Estimated by a model fitted to DFT

Task: estimate the ML-estimated HSE06 result for Lu replacing a Hf atom next to a C_i interstitial in polar orthorhombic HfO2 (remark: shallow levels aren't counted).
Answer: location of ε(0/-1) above the valence band edge 3.34 eV

Task: estimate the surrogate HSE06 result for the O_N-Te_N complex in wurtzite GaN (remark: shallow levels aren't counted).
Answer: E(+2/0) − E_VBM 3.12 eV

Task: estimate the surrogate HSE06 result for Mn substituting for Mg next to interstitial Mn in MgO (Fm-3m) (remark: shallow levels aren't counted).
Answer: position of the 0/-1 level above the VBM 5.65 eV

Q: What does ML-predicted HSE06 give for Pd on Si's site next to a vacancy of Si in 4H-SiC (P63mc) (remark: shallow levels aren't counted)?
A: The location of ε(0/-1) above the valence band edge is 1.22 eV.

Task: estimate the ML-HSE06 result for one Mg atom in place of a host W atom directly beside the Li-on-W substitution in bulk 2H-WSe2 (remark: shallow levels aren't counted).
Answer: energy of the 0/-1 transition above the valence band top 0.37 eV

Task: estimate the surrogate HSE06 result for the Cu_Si-F_i pair in α-quartz SiO2 (remark: shallow levels aren't counted).
Answer: -2/-3 charge-state transition energy above the VBM 4.54 eV

Q: What does ML-estimated HSE06 give for Hf replacing a Zn atom paired with the Zn vacancy in zinc-blende ZnS (remark: shallow levels aren't counted)?
A: The transition level above valence band (+2/+1) is 0.23 eV.

Task: estimate the ML-predicted HSE06 result for a single Sr atom replacing Zr next to one Cu atom in place of a host Zr atom in monoclinic ZrO2 (P21/c) (remark: shallow levels aren't counted).
Answer: thermodynamic charge transition level (-2/-3) from the valence band 1.83 eV